Rough figures, taken from calculations and perturbed at random.

The entry for a Σ5(310) grain boundary in Ir with Cl for its roomy atom records the approximate HSE06 (Ansatz, on a learned potential's structure, mesh ang: 24) average segregation energy per defect as -2.8 eV.
The value we adopt for the approximate r2SCAN (VASP, on a learned potential's structure, cutoff ev: 450, mesh ang: 56) average segregation energy per defect of the Cu Σ11(113) boundary containing one tight-site vacancy per 2-fold cell is about 0.0 eV.
Q: What is the approximate r2SCAN average segregation energy per defect for a Σ = 19 (331) boundary in rhodium with sulfur occupying interstice 1 and nitrogen substituting for the large-volume boundary atom? A: about -0.95 eV.
For a (10-11) Ru GB with C solute in interstitial void 2, the approximate r2SCAN average segregation energy per defect is about -0.5 eV.
[approximate r2SCAN] The average segregation energy per defect for a Σ3(111) molybdenum grain boundary containing an open-site vacancy is about -3.51 eV.
Note on the B-doped W Σ3(111) grain boundary (interstitial site 1): average segregation energy per defect with approximate r2SCAN (Ansatz, on a learned potential's structure, coarse mesh) is -3.25 eV.
With approximate LDA (Quantum ESPRESSO, on a learned potential's structure), the average segregation energy per defect for a Σ11(113) grain boundary in Mo with S at interstitial site 3 and a vacancy at the most open host site is -0.62 eV.
Density functional theory with approximate r2SCAN puts the average segregation energy per defect for the Mo Σ27(552) GB (model 2) with C_i at site 2 and C_Mo at the loose site at -0.58 eV.
For the average segregation energy per defect of a (20-23) Ru GB with C solute in interstitial void 3, approximate r2SCAN (VASP, on a learned potential's structure, mesh ang: 32) yields about -0.84 eV.
The approximate r2SCAN (Ansatz, on a learned potential's structure, grain ang: 15, mesh ang: 32, relaxed ang: 10) prediction for the average segregation energy per defect of W Σ3(111) GB (model 2, W vacancy at the tight site) is -4.1 eV.
With exchange and correlation described by approximate r2SCAN (Ansatz, relaxing), the average segregation energy per defect for a Σ11(113) grain boundary in Cu with its roomy atom taken out and S for its tight atom, in a 2-fold cell is -0.42 eV.
The approximate r2SCAN (Ansatz, on a learned potential's structure, grain ang: 14, mesh ang: 32, relaxed ang: 10) result for the average segregation energy per defect of a Σ7(123) grain boundary in Cu with S in hole 3 and C for its tight atom, in a 2-fold cell is -0.45 eV.
Estimated average segregation energy per defect for a (11-22) Ru GB with O solute in interstitial void 3 (approximate r2SCAN): 0.0 eV.
Approximate r2SCAN (VASP, on a learned potential's structure, coarse mesh) puts the average segregation energy per defect for a Σ3(112) grain boundary in Mo with its roomy atom taken out, in a 2-fold cell at -0.56 eV.
